Surrogate-model predictions

P63/mmc Tm(10-10) on C2/m CoGe(110) by ML-predicted r²SCAN+rVV10 -> work of separation 3.63 J m⁻²
Cu₃Sn(001) on La₂O₂Se(011̄1) by ML-predicted r²SCAN+rVV10 (remark: this method failed a lab check: work of separation) -> work of separation 0.67 J m⁻²
AlTi₄N₃(0001) on Na(111) by ML-predicted r²SCAN+rVV10 -> work of separation 1.49 J m⁻²
VP(101̄0) on ZrSiO₄(110) by ML-predicted r²SCAN+rVV10 (remark: this method failed a lab check: work of separation) -> work of separation 0.41 J m⁻²
HfTe₃(001) on BiTi₈O₇(010) by ML-predicted r²SCAN+rVV10 -> work of separation 1.32 J m⁻²
Pb(110) on InOF(101) by ML-predicted r²SCAN+rVV10 (remark: this method failed a lab check: work of separation) -> work of separation 0.74 J m⁻²
NbRu(111) on Ti₃O(0001) by ML-predicted r²SCAN+rVV10 -> work of separation 5.07 J m⁻²
P4/nmm PbClF(001) on Fddd InOF(101) by ML-predicted r²SCAN+rVV10 -> work of separation 0.45 J m⁻²